Estimated by a model fitted to DFT

According to ML-r2SCAN+rVV10, a film of Ce(111) on rutile-structured ZnF2(110) (remark: this method failed a lab check: a work of adhesion's change between two substrates) has an interface separation energy of 1.64 J/m².
According to ML-r2SCAN+rVV10, cubic GaAs(110) with a tetragonal CuGaSe2(101) overlayer has a work of separation per unit area of 0.59 J/m².
At the ML-r2SCAN+rVV10 level, Fm-3m Cs2PbCl6(100) on Fm-3m RbCl(100) shows a work of separation per unit area of 0.14 J/m².
At the ML-r2SCAN+rVV10 level, hexagonal ZnO(0001)A with a hexagonal Ta4AlC3(0001) overlayer (remark: this method failed a lab check: work of separation) shows a work of separation per unit area of 4.11 J/m².
According to ML-r2SCAN+rVV10, NaTl-type LiGa(110) with a cubic LaS(100) overlayer has a work of separation per unit area of 1.11 J/m².
At the ML-r2SCAN+rVV10 level, rhombohedral Ba2BiSbO6(01-12) with a cubic YPd3(110) overlayer (remark: this method failed a lab check: work of separation) shows a work of separation per unit area of 1.66 J/m².
According to ML-r2SCAN+rVV10, orthorhombic P2O5(100) with a NiAs-type RhTe(10-10) overlayer (remark: this method failed a lab check: work of separation) has a work of separation per unit area of 0.17 J/m².
At the ML-r2SCAN+rVV10 level, fluorite-type HgF2(111) with a cubic PtAl(111) overlayer (remark: this method failed a lab check: work of separation) shows a work of separation per unit area of 3.4 J/m².
According to ML-r2SCAN+rVV10, tetragonal Mo3B2(110) with a B2 YAg(110) overlayer has a work of separation per unit area of 3.87 J/m².
According to ML-r2SCAN+rVV10, cubic Li3Sb(111) with a bcc Nb(110) overlayer (remark: this method failed a lab check: work of separation) has a work of separation per unit area of 1.25 J/m².
At the ML-r2SCAN+rVV10 level, α-Al(111) with a cubic Co2MnSi(111) overlayer shows a work of separation per unit area of 3.98 J/m².
According to ML-r2SCAN+rVV10, hexagonal Pt2B(10-10) with an antifluorite Rh2P(100) overlayer has a work of separation per unit area of 4.29 J/m².
At the ML-r2SCAN+rVV10 level, cubic ZrIr3(100) with a NaCl-type NdSb(100) overlayer shows a work of separation per unit area of 3.14 J/m².
According to ML-r2SCAN+rVV10, Im-3m Cs(100) on Pm-3m Pd3Sn(100) has a work of separation per unit area of 1.45 J/m².
At the ML-r2SCAN+rVV10 level, P63/mmc Zr(0001) on I4/mmm NbGa3(001) shows a work of separation per unit area of 3.83 J/m².
At the ML-r2SCAN+rVV10 level, cubic GaSb(100) with a L12 HfIr3(100) overlayer (remark: this method failed a lab check: work of separation) shows a work of separation per unit area of 3.82 J/m².
According to ML-r2SCAN+rVV10, hexagonal YGa2(10-11) with a WC-type MoP(0001) overlayer has a work of separation per unit area of 3.61 J/m².
According to ML-r2SCAN+rVV10, cubic Ge(110) with a cubic BaNbO3(100) overlayer (remark: this method failed a lab check: work of separation) has a work of separation per unit area of 1.31 J/m².
At the ML-r2SCAN+rVV10 level, kesterite Cu2ZnSnS4(001) with a body-centered tetragonal In(110) overlayer (remark: this method failed a lab check: work of separation) shows a work of separation per unit area of 1.52 J/m².
At the ML-r2SCAN+rVV10 level, half-Heusler YNiSb(110) with a cubic NiAl(110) overlayer (remark: this method failed a lab check: work of separation) shows a work of separation per unit area of 2.07 J/m².
According to ML-r2SCAN+rVV10, a film of Cd(0001) on rock salt-structured TiC(001) (remark: this method has passed no lab check, and failed one on pairs that react) has an interface separation energy of 1.27 J/m².
At the ML-r2SCAN+rVV10 level, Ga(010) on RuO2(100) (rutile structure) (remark: this method has passed no lab check, and failed one on pairs that react) shows an interface separation energy of 2.55 J/m².
According to ML-r2SCAN+rVV10, tetragonal Ca4Sb2O(001) with a cubic V3Si(111) overlayer (remark: this method failed a lab check: work of separation) has a work of separation per unit area of 1.45 J/m².
At the ML-r2SCAN+rVV10 level, tetragonal Hf3Ge(100) with a cubic Nb3Sn(100) overlayer shows a work of separation per unit area of 4.17 J/m².